Hf$_8$Rh$_3$Ag(001) surface [P4/mmm, #123]
functional: ML-DFT-r2SCAN
work function φ: 4.1 eV

HfCuAl$_2$(112) surface [P4/mmm, #123]
functional: ML-DFT-r2SCAN
work function φ: 4.1 eV